Hf2TiBeMo2Rh2 (Cm) by ML-r2SCAN meta-GGA => formation energy -0.49 eV per atom